ML estimates for known or invented materials.

Calculations on Y8Al12ZnAg3Au16 (P-4m2) with ML-DFT-r2SCAN yield an interband part of Im ε(ω) at a photon energy of 3 eV of 9.8.